MnTe (10-12) on top of KI (100) was studied in ML-r2SCAN+rVV10 with HSE06 band edges, where its barrier height for holes going from the film to the substrate equals 2.2 eV.